Approximate values from a learned model for real and hypothetical materials (not calculations).

Within ML-r2SCAN, a-Al-Y-Si-O (cation ratio Al:Y:Si = 36:35:29) (remark: a learned potential made the glass) is found to have a formation energy per atom of -3.32 eV atom⁻¹.
melt-quenched amorphous Si0.25Se0.61S0.14 was studied in ML-r2SCAN+D3 (remark: a learned potential made the glass), where its formation energy per atom equals -0.33 eV atom⁻¹.